Machine-learning estimates, not calculations

| compound | method | remark | work of separation [J m-2] |
|---|---|---|---|
| orthorhombic MoP2(010) covered by simple cubic Po(100) | ML-estimated r²SCAN+rVV10 | - | 0.85 |
| pyrite-type PdSb2(100) covered by Cu3Au-type VIr3(111) | ML-estimated r²SCAN+rVV10 | - | 2.49 |
| cation-ordered rock-salt Li3NbO4(110) covered by rhombohedral GeTe(11-20) | ML-estimated r²SCAN+rVV10 | - | 0.53 |
| Ir(111) on NaTaO3(120) | ML-estimated r²SCAN+rVV10 | this method failed a lab check: a work of adhesion's change between two substrates | 1.03 |
| β-Mg2Si(111) covered by rhombohedral KTbS2(10-14) | ML-estimated r²SCAN+rVV10 | - | 0.81 |
| hexagonal NiSb(10-11) covered by tetragonal YSi2(001) | ML-estimated r²SCAN+rVV10 | - | 2.77 |
| P-3m1 TiS2(0001) on R-3m KLuS2(10-11) | ML-estimated r²SCAN+rVV10 | - | 0.29 |
| Sc(0001) on V-ended V3Si(111) (A15 structure) | ML-estimated r²SCAN+rVV10 | this method has passed no lab check, and failed one on pairs that react | 3.63 |